Q: What does ML-r2SCAN with HSE06 band edges give for Zn vacancy in PbZn2(PO4)2 [P21/c] (in the growth that favours it most) (remark: further charges may be stable)?
A: The formation energy in the -1 charge state with the Fermi level at the valence band maximum is 4.56 eV.

Q: What does ML-r2SCAN with HSE06 band edges give for aluminum incorporated on the silicon sublattice (AlSi) in monoclinic NaCaSiO4H [P21] (in the growth that favours it most) (remark: further charges may be stable)?
A: The formation energy in the -1 charge state with the Fermi level at the valence band maximum is 3.20 eV.